compound; space group; case; functional; remark; result
tetragonal rubidium gallium fluoride Rb2GaF5; P4/mmm, no. 123; -; ML-r²SCAN; -; second-order elastic constant C33 68 GPa
triclinic calcium titanium oxide CaTiO3; P-1, no. 2; -; ML-r²SCAN; -; birefringence 0.09
olivine LiMgPO4; -; -; ML-r²SCAN; -; second-order elastic constant C13 50 GPa
orthorhombic LuYInSbO7; Imma, no. 74; -; ML-PBE0; -; volume 13 A^3/atom
monoclinic AsW2Te4; C2/m, no. 12; -; ML-r²SCAN+rVV10; -; transverse sound velocity 2.0 km s⁻¹
monoclinic cadmium manganese selenide CdMn2Se3; Cc, no. 9; at 300 kelvin; ML-r²SCAN; -; constant-volume heat capacity 1.5 MJ/(m³ K)
orthorhombic La-Pd-Fe compound La6PdFe2; Fmm2, no. 42; -; ML-r²SCAN+rVV10; -; second-order elastic constant C12 28 GPa
GeTiO4; I41md; -; ML-r²SCAN; -; vibrational free energy F_vib at T = 600 K -15 meV/atom
monoclinic NpGeSe4; C2/m, no. 12; -; ML-r²SCAN+rVV10; -; first (lowest) plasmon energy 17 eV
rhombohedral CsUO2(ClO3)3; R-3c, no. 167; -; ML-r²SCAN shifted to the HSE06 gap; -; ordinary-ray index of refraction at a wavelength of 589 nm 1.7
orthorhombic Ru-La-Ga compound Ru2LaGa3; Cmmm, no. 65; -; ML-r²SCAN; -; transverse sound velocity 2.6 km s⁻¹
monoclinic SnP2O7; P2_1, no. 4; -; ML-r²SCAN+U and HSE06; -; effective d_33 along the optimum direction 2 pC/N
triclinic Co3Cu5Ge6N4O30; P-1, no. 2; -; ML-r²SCAN+U; -; vibrational free energy F_vib at T = 1000 K -173 meV/atom
Ca2AgGe; P4/mmm; -; ML-r²SCAN; -; total magnetic moment per atom 0.00 μ_B/atom
monoclinic strontium calcium hydride Sr6Ca7H26; C2/m, no. 12; -; ML-r²SCAN shifted to the HSE06 gap; -; ideal PCE at 0.5 μm absorber thickness (direct transitions only) 1 %
rhombohedral calcium lead chloride CaPb3Cl8; R-3m, no. 166; -; ML-r²SCAN+rVV10; -; splitting of the top two valence bands 0.05 eV
GaTeCl; Pnnm; interstitial H, in the growth that favours it most; ML-r²SCAN+rVV10 with HSE06 band edges; further charges may be stable; formation energy in the -1 charge state with the Fermi level at the valence band maximum 3.7 eV
rhombohedral potassium silver cadmium bromide KAgCd2Br6; R-3, no. 148; -; ML-r²SCAN+rVV10; -; hole DOS mass m_dh 10 mₑ
Sr16CuNiRh7Au7; Cmcm; -; ML-r²SCAN; -; reflectance at the dip minimum 42 %
triclinic Mo3SO12; P1, no. 1; -; ML-r²SCAN with spin–orbit coupling; -; SOC-corrected r2SCAN band gap 2.1 eV
orthorhombic titanium tantalum boride TiTaB4; Immm, no. 71; -; ML-r²SCAN; -; product of resistivity and electron mean free path along the least favourable axis 10 ×10⁻¹⁶ Ω m²
InGeIrS2; P-4m2; -; ML-r²SCAN+rVV10 shifted to the HSE06 gap; -; ordinary-ray index of refraction at a wavelength of 589 nm 3.9
orthorhombic strontium indium phosphide Sr3InP3; Pnma, no. 62; -; ML-r²SCAN; -; polaron binding energy E_p (holes) 36 meV
InAs/In0.625Al0.375As0.75Sb0.25 on GaSb(110); -; -; ML-HSE06 with spin–orbit coupling; -; predicted bandgap of In0.625Al0.375As0.75Sb0.25 0.6 eV